# Machine-learning estimates (not first-principles results)

| Formula | Space group | Functional | Bulk modulus [GPa] |
|---|---|---|---|
| La$_{6}$AgHf$_{2}$ intermetallic | P$\bar{6}$2m | ML-r²SCAN | 38.0 |
| Ba$_{7}$CeIn$_{9}$Rh$_{8}$ intermetallic | P2$_{1}$/c | ML-r²SCAN | 48.5 |